Q: What does ML-r2SCAN meta-GGA give for a (120) slab of C6H6N4S2 (P2_1/c)?
A: The surface energy is 0.11 J/m2.